Approximate values from a learned model (not first-principles results).

Task: estimate the ML-HSE result for a-Si-Sr-Mg-O (cation ratio Si:Sr:Mg = 54:30:16) (remark: a learned potential made the glass).
Answer: estimated band gap including tail states 5.40 eV

Q: What does ML-r2SCAN+rVV10 with HSE06 band edges give for Y substituting for Sc (Y(Sc)) in Sc2TeSe2 (Immm) (at the chemical potential limit most favorable to the defect) (remark: further charges may be stable)?
A: The defect formation energy with E_F halfway between the VBM and CBM is 0.14 eV.

Q: What does ML-r2SCAN+rVV10 give for Rb4HBr2Cl (Cm)?
A: The m_h* is 16.1 mₑ.

Q: What does ML-r²SCAN give for Li3Th2NpN6 (C2/m)?
A: The conduction-band effective mass is 15.3 mₑ.

Task: estimate the ML-r2SCAN with HSE06 band edges result for Li substituting for Ca (Li(Ca)) in calcium indium fluoride CaInF5 (C2/c) (remark: further charges may be stable).
Answer: acceptor ionization energy (0/−) 2.72 eV

Task: estimate the ML-r²SCAN result for the scandium cobalt boride Sc2Co5B4 (P31m).
Answer: plasma energy 2.26 eV

Q: What does ML-r²SCAN give for tungsten diboride/gallium arsenide (110)?
A: The areal energy density of the interface is 1.83 J/m2.

Q: What does ML-r²SCAN give for MoN on 3C-SiC(110)?
A: The areal energy density of the interface is -2.05 J/m2.

Task: estimate the ML-r²SCAN result for GdAsO4 (I4_1/amd).
Answer: electronic part of the relative permittivity (ε_el) 3.42

Task: estimate the ML-r2SCAN+rVV10 result for ZrCuSiTe (P4/nmm).
Answer: E_form -0.61 eV per atom

Task: estimate the ML-r2SCAN+rVV10 with HSE06 band edges result for sodium tantalate (010) with an iridium(001) overlayer.
Answer: barrier height Φ_Bn 0.88 eV

Task: estimate the ML-HSE06, on the structure from r2SCAN+U result for the manganese iron vanadium oxide MnFeVO4 (Imma).
Answer: electronic part of the relative permittivity (ε_el) 4.99